Rough figures, taken from calculations and perturbed at random

hexagonal La2O3 (space group P-3m1), nearest-neighbor pair of a hydrogen atom at an interstitial site and a missing lanthanum atom by approximate HSE06 (remark: the host may rearrange around v_La–H_i(+1); the host may rearrange around v_La(0)) -> binding energy (positive if they attract) (v_La(0) + H_i(+1) → v_La–H_i(+1)) 0.99 eV
w-AlN, Hf_Al substitution next to substitutional Y on the Al sublattice by approximate HSE06 -> complex binding energy for total charge -1 0.68 eV
wurtzite GaN, complex of a carbon atom occupying a nitrogen site and sulfur in place of one nitrogen atom by approximate HSE06 -> fixed-charge binding energy for C_N(0) + S_N(+1) → C_N–S_N(+1) -0.03 eV
monoclinic ZrO2, Ga on the Zr site next to Sr on the Zr site by approximate HSE06 (remark: the host may rearrange around Ga_Zr–Sr_Zr(0); the host may rearrange around Sr_Zr(0)) -> binding energy, neutral complex from neutral partners 1.48 eV
θ-Al2O3, interstitial In, q = +1 by approximate HSE06 -> rate-limiting migration barrier (along [0 1 0]) 1.18 eV
HfZrO4 (space group Pc), single Ti atom replacing Hf and an interstitial H atom side by side, an ordered alloy by approximate HSE06 -> transition level above valence band (-2/-3) 4.84 eV
wurtzite ZnO, complex of Li on the Zn site and Mg substituting for Zn by approximate HSE06 (remark: Li_Zn probably holds its hole too weakly here) -> pair binding energy (Li_Zn(-1) + Mg_Zn(0) → Li_Zn–Mg_Zn(-1)) 0.03 eV
InGaZnO4 (space group P2/m), Al on Ga's site next to N on O's site, an ordered alloy by approximate HSE06 -> stabilization energy of the pair in Al_Ga(0) + N_O(-1) → Al_Ga–N_O(-1) -0.36 eV
α-quartz SiO2 (space group P3221), complex of Sn replacing a Si atom and Zr in place of one Si atom by approximate HSE06 -> reaction energy gain for Sn_Si(0) + Zr_Si(0) + h⁺ → Sn_Si–Zr_Si(+1) -0.09 eV
monoclinic HfO2 (space group P21/c), nearest-neighbor pair of a Zr_Hf substitution and Lu replacing a Hf atom by approximate HSE06 -> binding energy evaluated at the host's own trapped hole's level -0.24 eV
diamond, Be_C-Be_C pair by approximate HSE06 -> -1/-2 level, VBM-referenced 1.74 eV
bixbyite In2O3, 1NN complex of a single In vacancy with F at a site normally held by O by approximate HSE06 -> binding energy when E_F lies at the conduction band's bottom 1.82 eV
GeO2, interstitially diffusing La, q = +3, rutile by approximate r2SCAN (remark: r2SCAN's barrier changed by -0.31 eV from the smaller supercell to the larger, so it may not be converged in the cell's size; In r2SCAN a form with the displaced host atom further from the guest, or the host further rearranged, lies up to 0.1 eV below the lowest compact form) -> migration barrier (in all three dimensions) 2.17 eV
rutile TiO2, Fe in interstitial configuration, q = +3, unpaired electrons: 3 by approximate r2SCAN (remark: The test that the top is a first-order saddle didn't settle; If the spin changes on the way, to 5 unpaired electrons, the barrier in r2SCAN could be as low as 0.20 eV; In HSE06 the form with 5 unpaired electrons is 0.30 eV lower, and its own barrier is 0.24 eV) -> migration enthalpy (along [0 0 1]) 0.15 eV
diamond cubic Si (space group Fd-3m), V_Si defect adjacent to the Si monovacancy by approximate HSE06 -> (-1/-2) level measured from the valence band maximum 1 eV
beta-Ga2O3 (space group C2/m), complex of Fe at a Ga site and S replacing an O atom by approximate HSE06 (remark: Fe_Ga–S_O(+6) may not be converged; the host may rearrange around Fe_Ga–S_O(+6); S_O(+4) may not be converged; the host may rearrange around S_O(+4)) -> binding energy for Fe_Ga(+1) + S_O(+4) + h⁺ → Fe_Ga–S_O(+6) 0.59 eV
Rh (space group Fm-3m), Mg migration by the vacancy mechanism, fcc, on Rh's site, paired with a vacancy of Rh by approximate r2SCAN -> migration barrier (in all three dimensions) 1.89 eV
LiTaO3 (space group R3c), He interstitial, q = 0, rhombohedral by approximate r2SCAN -> migration barrier (in all three dimensions) 1.14 eV
4H-SiC, Al in place of one Si atom paired with Mg on the Si site by approximate HSE06 -> binding energy (positive if they attract) (Al_Si(-1) + Mg_Si(-1) → Al_Si–Mg_Si(-2)) -0.23 eV
2H-MoS2 (space group P63/mmc), first-neighbour pair formed by substitutional P on the S site and substitutional P on the S site by approximate HSE06 (remark: P_S–P_S(0) has its parts in two layers) -> binding energy (positive if they attract) (between neutral defects) 0.31 eV
bixbyite Sc2O3, nearest-neighbor pair of an O vacancy and a vacancy on the O site by approximate HSE06 -> complex binding energy for total charge +4 -0.83 eV
ZB GaAs, complex of copper on the gallium site and oxygen replacing an arsenic atom by approximate HSE06 -> binding energy (positive if they attract) (Fermi level at the valence band's top) 0.87 eV
ZnSe (space group F-43m), Si_int in the +2 charge state, zinc-blende by approximate r2SCAN -> hopping barrier for long-range diffusion (in all three dimensions) 0.71 eV
β-Si3N4, P substituting for Si directly beside Ti occupying one Si site by approximate HSE06 (remark: some electrons of P_Si–Ti_Si(-4) may be the host's own; P_Si–Ti_Si(-4) may not be converged; some electrons of P_Si–Ti_Si(-5) may be the host's own; P_Si–Ti_Si(-5) may not be converged) -> thermodynamic -4/-5 level above the valence band 5.8 eV